{"formula": "C40-structured TaSi2(11−21) with a Ru(0001) overlayer", "xc": "ML-r2SCAN+rVV10", "remark": "this method failed a lab check", "contact angle [°]": 60}